Machine-learning estimates, not calculations

A vacancy left by a missing Al atom with an extra Cu atom between lattice sites as its nearest neighbour in α-Al2O3 was studied in ML-HSE06, where its equilibrium binding energy at the valence band's top equals 0.18 eV.

Within ML-estimated r2SCAN, H(i) [-1] in anatase TiO2 is found to have a rate-limiting migration barrier of 0.74 eV.